Surrogate-model predictions

Crystal & Method & Remark & Work of separation [J/m²] \\
\hline
Pd16S7(110) on top of SiC2N4(110) & estimated r2SCAN+rVV10 & this method failed a lab check: work of separation & 0.54 \\